Predictions of a model fitted to DFT for possibly hypothetical materials (not calculations).

ML-r²SCAN+U run on ordered Na1.5Li1.5PF6 (#230) (remark: without LO-TO splitting) finished: highest optical phonon frequency at Γ = 679 cm⁻¹